TiMg3CaN4 (space group Cm), T/K = 300 | ML-r²SCAN | monoisotopic lattice thermal conductivity: 10.4 W/mK
NiZn4S5 (space group C2), temperature: 300 | ML-r²SCAN | mean κ_lat at 300 K with no phonon–isotope scattering (r2SCAN phonon BTE): 17.6 W/mK
Ca11Ge2N10 (space group P42/mnm), T/K = 300 | ML-r²SCAN | monoisotopic lattice thermal conductivity: 2.91 W/mK
Zn3TeO6 (space group C2/c), temperature: 300 | ML-r²SCAN | mean κ_lat at 300 K with no phonon–isotope scattering (r2SCAN phonon BTE): 2.45 W/mK
Ba2HSBr (space group P3m1), T/K = 300 | ML-r2SCAN+rVV10 | monoisotopic lattice thermal conductivity: 3.8 W/mK
AuCdCuSiSe4 (space group I-4), T/K = 300 | ML-r²SCAN | monoisotopic lattice thermal conductivity: 0.46 W/mK
FeOBr (space group P4/nmm) | ML-r2SCAN+rVV10 | mean κ_lat at 300 K with no phonon–isotope scattering (r2SCAN phonon BTE): 8.1 W/mK
NiS2 (space group Pa-3) | ML-r²SCAN | mean κ_lat at 300 K with no phonon–isotope scattering (r2SCAN phonon BTE): 13.9 W/mK
Ba2CaS3 (space group Immm), T/K = 300 | ML-r²SCAN | monoisotopic lattice thermal conductivity: 4.3 W/mK
MnNi4O5 (space group R-3m), T/K = 300 | ML-r2SCAN+U | monoisotopic lattice thermal conductivity: 14.7 W/mK
AlErSr3O6 (space group P21/m), T/K = 300 | ML-r²SCAN | monoisotopic lattice thermal conductivity: 3.8 W/mK
LiMgVO4 (space group Cmcm), at 300 K | ML-r²SCAN | monoisotopic lattice thermal conductivity: 8.9 W/mK
W3Mo2Mg5N10 (space group P3m1), temperature: 300 | ML-r²SCAN | mean κ_lat at 300 K with no phonon–isotope scattering (r2SCAN phonon BTE): 52 W/mK
Nd2CaO4 (space group P-43m), T/K = 300 | ML-r2SCAN+rVV10 | monoisotopic lattice thermal conductivity: 6.8 W/mK
ZrSi2Sn4Se12 (space group P-1) | ML-r2SCAN+rVV10 | mean κ_lat at 300 K with no phonon–isotope scattering (r2SCAN phonon BTE): 0.58 W/mK
BaTe2O6 (space group Cmcm) | ML-r²SCAN | mean κ_lat at 300 K with no phonon–isotope scattering (r2SCAN phonon BTE): 1.73 W/mK
AlZnAgTe3 (space group Cc), temperature: 300 | ML-r2SCAN+rVV10 | mean κ_lat at 300 K with no phonon–isotope scattering (r2SCAN phonon BTE): 2.63 W/mK
VCaTlO4 (space group Pnma), T/K = 300 | ML-r²SCAN | monoisotopic lattice thermal conductivity: 1.00 W/mK
NbHgAg3O4 (space group P1), T/K = 300 | ML-r²SCAN | monoisotopic lattice thermal conductivity: 0.99 W/mK
Cs4GeSi3 (space group P-43n), T/K = 300 | ML-r²SCAN | monoisotopic lattice thermal conductivity: 0.310 W/mK
K2BaC2O6 (space group R-3m), T/K = 300 | ML-r²SCAN | monoisotopic lattice thermal conductivity: 0.85 W/mK
Mn2Sr5O9 (space group C2/m), T/K = 300 | ML-r2SCAN+U | monoisotopic lattice thermal conductivity: 4.1 W/mK
Cu12SiGeW2S16 (space group Imma) | ML-r2SCAN+rVV10 | mean κ_lat at 300 K with no phonon–isotope scattering (r2SCAN phonon BTE): 2.75 W/mK
Sn11GeSe24 (space group P-3m1), at 300 K | ML-r²SCAN | monoisotopic lattice thermal conductivity: 3.5 W/mK
Pr2SiO5 (space group P21/c), T/K = 300 | ML-r²SCAN | monoisotopic lattice thermal conductivity: 2.97 W/mK
C10H16O2 (space group P21), T/K = 300 | ML-r2SCAN+rVV10 | monoisotopic lattice thermal conductivity: 2.00 W/mK
W2SnS6 (space group C2/c), T/K = 300 | ML-r²SCAN | monoisotopic lattice thermal conductivity: 6.0 W/mK
YAt3 (space group R-3), T/K = 300 | ML-r2SCAN+rVV10 | monoisotopic lattice thermal conductivity: 0.76 W/mK
MgTeO3 (space group P6322) | ML-r²SCAN | mean κ_lat at 300 K with no phonon–isotope scattering (r2SCAN phonon BTE): 5.7 W/mK
LuOI (space group P4/nmm), temperature: 300 | ML-r2SCAN+D4 | mean κ_lat at 300 K with no phonon–isotope scattering (r2SCAN phonon BTE): 5.1 W/mK
Fe4MnCdO8 (space group F-43m), T/K = 300 | ML-r2SCAN+U | monoisotopic lattice thermal conductivity: 12.5 W/mK
BaGd2Si2S8 (space group Cc), at 300 K | ML-r2SCAN+rVV10 | monoisotopic lattice thermal conductivity: 0.71 W/mK